Estimates, from a fitted model

Columns: ML-estimated highest Γ-point phonon frequency [THz]; ML-estimated thermal conductivity [W/(cm K)]; ML-estimated bulk modulus [GPa]; ML-estimated Debye temperature θ_D [K]; ML-estimated point of fusion [K]
Zr0.25Hf0.75Mo2O8: 30.3, 0.0298, 70, 347, 1500
Rb2EuSb2Br6Cl4: 7.55, 0.00405, 14, 127, 640
Ti3P2O9: 33.5, 0.0320, 68, 506, 1400
K3TaTe4: 7.11, 0.0079, 13, 118, 1000
Cu0.05Ag0.95SO4: 35.1, 0.0317, 37, 266, 720
ZnBi2Br2O3: 16.5, 0.0105, 56, 219, 1000
Zr0.6Ti2.4GeC2 (P6_3/mmc): 20.0, 0.295, 180, 671, 2500
TiSb2Co2: 9.66, 0.0333, 110, 346, 1300
K7Rb2Co4F18: 14.2, 0.0195, 47, 349, 1100
lutetium sesquiselenide: 5.98, 0.0308, 55, 216, 2000
SrSiWO5: 29.9, 0.0359, 120, 445, 1700
RbSbCO: 54.4, 0.0171, 19, 166, 800
RbHo0.7Gd0.3O2: 15.1, 0.0240, 80, 332, 2000
Rb2PrOsBr9: 7.04, 0.00438, 12, 116, 730
ICrMoO7: 29.6, 0.0178, 49, 304, 1100
Ni2SbFeO6: 20.9, 0.082, 200, 548, 1700
B2Te2Se: 26.2, 0.059, 24, 195, 870
NaAgPt2: 6.96, 0.80, 130, 239, 1300
Hg0.85Cd0.15Se: 5.64, 0.0075, 54, 151, 1000
Ga2SnS4: 12.1, 0.0134, 31, 252, 1100
Sr4Mn2SiTe2O14: 25.8, 0.0210, 120, 429, 1600
EuAl2Fe2As4: 11.3, 0.0204, 62, 282, 1400
Cs2MnH9: 57.8, 0.0147, 13, 191, 550
YAgAs2: 6.13, 0.176, 80, 280, 1400